compound & space group & case & theory & remark & result \\
\hline
Cu₃Au(111)–SnO monolayer interface & - & - & ML-r2SCAN+rVV10 & - & rigid work of separation 1.19 J/m^2 \\
NaCaMgAlS4 & P21/m & - & ML-DFT-r2SCAN & - & ΔHf -1.69 eV/atom \\
chalcopyrite CdSiP₂ & - & - & ML-DFT-HSE06 & - & static dielectric constant 11.3 \\
Cr(110) on a C40-structured TaSi₂(112̄1) substrate & - & - & ML-r2SCAN+rVV10 & this method failed a lab check & work of separation 4.13 J/m^2 \\
interface of β-Al₀.₇₅In₀.₅Ga₀.₇₅O₃ with β-(AlₓGa₁₋ₓ)₂O₃ (x = 0.625), strained to β-Al₁.₂₅Ga₀.₇₅O₃ (2̄01) & - & - & an ML model of a dielectric-dependent hybrid + spin-orbit coupling & this method failed a lab check & valence band offset ΔEv (positive if lower in β-Al₁.₂₅Ga₀.₇₅O₃) 0.69 eV \\
amorphous Se41Al26Si17Sn16 oxide & - & - & ML-r2SCAN with HSE06's shift & a learned potential made the glass; this method failed a lab check & estimated optical band gap Eg from the Tauc plot 4.38 eV \\
face-centered cubic Au & - & Zn at infinite dilution & ML-DFT-r2SCAN & - & solution energy referenced to the solute's elemental chemical potential -0.53 eV \\
Si2H7C6N3O2 & P21/c & O vacancy & ML-DD-RSH-CAM & further charges may be stable & donor level (+/0) above Ev 2.32 eV \\